Values estimated by a neural network for materials that may not exist:

Formula, Space group, Case, Theory, Remark, Result
cubic Co3Al3Si4 (cobalt aluminum silicide), "Im-3m, no. 229", -, ML-r²SCAN, -, density 4.73 g/cm3
monoclinic La-In-Sn compound La2In2Sn, "C2/m, no. 12", -, ML-r²SCAN, -, real dielectric function ε1(633 nm) 3.2
palladium monosilicide (011) covered by ruthenium aluminide (110), -, -, ML-r²SCAN+rVV10, this method failed a lab check, θc 77 degrees
orthorhombic Ba4CeTiO8 (barium cerium titanium oxide), "Cmmm, no. 65", -, ML-r²SCAN, -, c-axis hole effective mass 2.20 m0
triclinic C9H9Br3, "P-1, no. 2", -, ML-r²SCAN+rVV10, -, single-crystal elastic constant C11 20 GPa
tetragonal Zn6SeS5, "P-4m2, no. 115", -, ML-HSE06, -, density 4.29 g/cm3
Y5PtAl4, P4/mmm, -, ML-r²SCAN, -, ΔEf with SOC -0.59 eV atom⁻¹
rhombohedral MgZrN2 (magnesium zirconium nitride), "R-3m, no. 166", Al_{Zr}, ML-r²SCAN with HSE06 band edges, further charges may be stable, charge-state transition level (-/0) under the CBM 1.98 eV